{"formula": "AlHf₈Ge₄As₈", "sg": "R3̄m, No. 166", "xc": "ML-DFT (r2SCAN)", "bulk modulus B0 [GPa]": 119}
{"formula": "F-43m ZnSe(110) on P63/mmc MoTe2(0001)", "xc": "ML-r²SCAN+rVV10", "remark": "this method failed a lab check", "work of separation per unit area [J/m2]": 0.25}